# Output of a DFT surrogate for real and hypothetical materials

| formula | symmetry | system | theory | remark | result |
|---|---|---|---|---|---|
| Rb2Be3Hg6Se2S8 | P4mm, no. 99 | - | ML-r²SCAN+rVV10, quasi-harmonic to first order | - | r²SCAN orientation-averaged coefficient of linear thermal expansion at 300 K 13.1 ppm/°C |
| Fe(110)/SrO-terminated cubic perovskite-structured SrTiO3(001) | - | - | ML-r²SCAN+rVV10 with HSE06 band edges | - | n-type SBH 0.27 eV |
| SrIrGe | I4_1md, no. 109 | - | ML-PBEsol + spin-orbit coupling | - | room-temperature resistivity 61 uOhm cm |
| NiAl(110) contact to single-layer Sb2Te3 | - | - | ML-r²SCAN+rVV10 | - | rigid work of separation 1.02 J/m2 |
| hexagonal perovskite Ba3MgSb2O9 | - | temperature: 300 | ML-DFT-r2SCAN | - | Tr(κL)/3 of the isotopically pure material at 300 K (BTE, r2SCAN functional) 2.87 W/m-K |
| interface of PbSn0.75Zr0.25O3 with LaScO3, coherently strained to (001)-oriented BiAl0.5Sc0.5O3 | - | - | an ML model of a dielectric-dependent hybrid + spin-orbit coupling | this method failed a lab check | valence-band offset (PbZr0.25Sn0.75O3 minus LaScO3) 0.62 eV |
| CaInSn | Cmcm, no. 63 | - | ML-DFT-HSE06 | - | estimated energy gap 0.00 eV |
| Na11CuBi6O24 | P1 | (2-10) surface | ML-DFT-r2SCAN | - | γ_surf 0.55 J/m2 |
| Cr(100) contact to single-layer PdSe2 | - | - | ML-r²SCAN+rVV10 | - | rigid work of separation 5.95 J/m2 |
| Y16Al7InCo2Pt14 | F-43m, no. 216 | - | ML-DFT-r2SCAN | - | bulk elastic modulus 109 GPa |
| BaY2Si2O7F2 | P-1, no. 2 | substitutional Ni impurity at the Y site (NiY) | ML-DFT-HSE06 | further charges may be stable | (0/−) thermodynamic transition level above the valence band edge 1.01 eV |
| BiAuSe | Pca2_1, no. 29 | - | ML-DFT-r2SCAN | - | electron effective mass m* 0.29 m₀ |
| amorphous Hf0.73Se0.21Si0.06 | - | - | ML-r²SCAN+rVV10 | a learned potential made the glass | modulus of elasticity 104 GPa |
| amorphous Si0.48Li0.26Y0.26Ox | - | - | ML-DFT-r2SCAN | a learned potential made the glass | static relative permittivity 8.7 |
| BaSrSmSbO6 | F-43m, no. 216 | - | ML-DFT-r2SCAN | - | total (electronic + ionic) dielectric constant 26.4 |
| RbZr6Ti2Cl9 | P-31m, no. 162 | (0001) facet | ML-DFT-r2SCAN | - | γ_surf 0.09 J/m2 |